The following values are all machine-learning estimates of the named functional's results, rather than calculations or measurements. Some random noise has been added.

What does ML-estimated HSE06 give for the pair dissociation energy (energy needed to split the neutral pair into isolated neutral defects) of a complex of an extra Pt atom between lattice sites and Pd at a site normally held by Ge at nearest-neighbour separation in SiGe (F-43m)? 1.7 eV.
The ML-estimated r2SCAN data give the dopant segregation energy (positive if the dopant prefers the semiconductor interior to every interface site) for C on the Si sublattice where TiGa3 (relaxed from COD 1533859) meets Si(001) (remark: an idealized interface) as -0.1 eV.
Applied to the Fe(110)/CaO(001) (rock salt structure) interface with Cr at an areal density of 8.8 nm^-2 (remark: this method failed a lab check: a work of adhesion's change between two substrates), ML-estimated r2SCAN+rVV10 gives the relaxed interfacial work of separation as about 2.13 J/m2.
For W(110) on Mo-ended CuAl2-type Mo2B(001) with 6.5e14 C atoms per square centimetre between them (remark: not checked against measurements), ML-estimated r2SCAN gives the relaxed work of separation (impurity left on the energetically preferred surface) as 4.7 J/m2.
The segregation energy (best interface site versus semiconductor bulk, negative values favour pile-up) for As on the Ge sublattice in the interfacial region of amorphous Al0.8Y0.2O1.5/Ge(001) (remark: an idealized interface; a learned potential made the glass), according to ML-estimated r2SCAN, is about 0.0 eV.
In ML-estimated r2SCAN, the interfacial dopant segregation energy associated with the IrGe/Si(111) interface with an extra Pt atom between lattice sites (remark: an idealized interface) is -1.7 eV.
Entry for an extra vanadium atom between lattice sites at the interface of NbCo2Ga on Si(001) (remark: an idealized interface): ML-estimated r2SCAN best-site segregation energy = -1.6 eV.
The ML-estimated r2SCAN value of the separation energy per unit area (after relaxation, impurity kept on the side that minimizes the energy) for baryte-type BaSO4(100) covered first with N at a dose of 8.4e14 cm^-2 and then with Ru(0001) (remark: not checked against measurements) is 0.26 J/m².
For the relaxed work of separation for an overlayer of CuAu(101) on Hf-ended HfB2(0001) (aluminium diboride structure) with Al at a coverage of 3/4 ML at the buried interface (remark: this method has passed no lab check, and failed one on pairs that react), the ML-estimated r2SCAN+rVV10 value is about 2.80 J/m2.
Q: What is the ML-estimated HSE06 defect-pair binding energy for the Se-on-O substitution and Na at an interstitial site side by side in rutile GeO2 (remark: all defects neutral)? A: -0.39 eV.
In the ML-estimated r2SCAN description of an interface between Mn5Ge3 and SiGe(110) containing a substitutional N atom (remark: an idealized interface), the best-site segregation energy is about -2.94 eV.
For an overlayer of Ag(001) on ζ-Fe2N-type Mo2C(111) with S at a dose of 2.0e14 cm^-2 at the buried interface (remark: not checked against measurements), the work of separation (relaxed separated slabs minus the joined interface, per unit area, with the impurity on its preferred side) expected from ML-estimated r2SCAN is about 1.4 J/m2.
Modelling Sb on the Si sublattice and a single Cu atom replacing Zr in adjacent positions in the ZrSiO4 (I41/amd) lattice with ML-estimated HSE06, one finds that the pair stabilization energy (energy saved by combining two neutral defects into a neutral complex) is 5.34 eV.
Entry for the Au(001)/rhombohedral MoB2-type MoB2(10-14) interface after the addition of N at a dose of 2.9e14 cm^-2 (remark: not checked against measurements): ML-estimated r2SCAN separation energy per unit area (after relaxation, impurity kept on the side that minimizes the energy) = about 1.4 J/m².
Our ML-estimated r2SCAN estimate of the relaxed work of separation (cost per unit area of detaching the film, with the impurity on the more favourable face) for In(101) bonded to rock salt-type LiF(110) with B at 0.57 monolayer coverage in between (remark: not checked against measurements) is 0.7 J/m².
